However they are worded, all statements below give machine-learned estimates of the named method's results, not calculations or measurements. Some random noise has been added.

Here the work of separation (relaxed, with the impurity staying on whichever surface gives the lower energy) for Ag(111) on Nb2O5(111) (B-type pentoxide structure) with O at 1/4 monolayer coverage where the two meet (remark: not checked against measurements) is given by ML-estimated r2SCAN as 0.9 J/m2.
At the ML-estimated r2SCAN+rVV10 level, the film-substrate work of separation (including relaxation, with the impurity remaining on the surface where it is more stable) for La(001) on Hf-ended orthorhombic perovskite-type SrHfO3(101) with Cl at a dose of 2.3e14 cm^-2 between them (remark: this method failed a lab check: a work of adhesion's change between two substrates) is 1.4 J/m2.
Next is the Zn(0001)/C-ended tungsten carbide-type WC(0001) interface after the addition of B at an areal density of 5.9 nm^-2 (remark: this method has passed no lab check, and failed one on pairs that react), where ML-estimated r2SCAN+rVV10 puts the relaxed separation work at 1.20 J/m².
Going by ML-estimated r2SCAN+rVV10, the relaxed adhesion energy (work per area to split the interface, minimized over which surface keeps the impurity) for the Ir(001)/ZrO2(-111) (baddeleyite structure) interface after the addition of 0.58 ML of S (remark: this method failed a lab check: a work of adhesion's change between two substrates) should be 0.3 J/m².
